La2NiPt3Al4 [P-4m2] / ML-r2SCAN meta-GGA / shear modulus of elasticity: 22.1 GPa
Ca$_{3}$AlN$_{3}$ [P2/c], (010) surface / an ML model of the study of adsorption in HSE06+D4 (starting from r²SCAN+rVV10's structures) / energy of adsorption of oxygen from D4-corrected HSE06: -0.07 eV
Ni2Pd3Cu [C2/m] / ML-r2SCAN meta-GGA / intrinsic resistivity at 300 K: 5.1 uOhm cm
NaTa0.75Nb0.25O3/BaTiO3 on BiLuO3(001) / an ML model of a dielectric-dependent hybrid+SOC (remark: this method failed a lab check) / valence band offset E$_{v}$(NaTa$_{0.75}$Nb$_{0.25}$O$_{3}$) − E$_{v}$(BaTiO$_{3}$): -0.13 eV
SiClF$_{3}$ [Cmce], (101) surface / ML-r²SCAN+rVV10 / surface energy σ: 0.09 J/m2
PdSn/BAs(001) stack / ML-r²SCAN with HSE06 band edges (remark: this method failed a lab check) / n-type barrier height: 1.39 eV
TiIr/Si(110) stack / ML-r²SCAN with HSE06 band edges (remark: this method failed a lab check) / n-type barrier height: 0.46 eV
Ir$_{6}$Zn$_{5}$Si [Immm] / ML-r2SCAN meta-GGA / estimated band gap E$_{g}$: 0.00 eV
MoNiP [Pnma], (210) surface / ML-RPBE / ΔE_N (RPBE): -0.44 eV
KFe2Se3 [Cmcm], at 300 K / ML-r²SCAN+rVV10 / lattice thermal conductivity without isotope scattering: 0.74 W/m-K
Sn$_{2}$OICl [Cmme] / ML-r2SCAN meta-GGA / electron effective mass: 0.36 m_e
RuTaO$_{4}$ [I4$_{1}$md], (110) surface / ML-r2SCAN meta-GGA / E$_{vac}$ − E$_{F}$: 5.92 eV
RbTl$_{3}$Cu$_{4}$Te$_{2}$O$_{12}$ [C2/m] / ML-r2SCAN meta-GGA (remark: without LO-TO splitting) / top zone-centre optical mode: 714 cm⁻¹
Pmmn TaNi3(010) on Fm-3m CaO(100) / ML-r²SCAN+rVV10 with HSE06 band edges (remark: this method failed a lab check) / n-type barrier height: 1.47 eV
MgBeS$_{2}$ [Pmc2$_{1}$], Vac$_\text{Be}$ migration, ion charge: 2, path: the easiest / ML-r²SCAN on a learned potential's paths / E$_{mig}$: 1.07 eV
AgAlCl$_{4}$ [I-4], Vac$_\text{Cl}$ migration, ion charge: -1, path: the easiest / ML-r²SCAN on a learned potential's paths / E$_{mig}$: 0.33 eV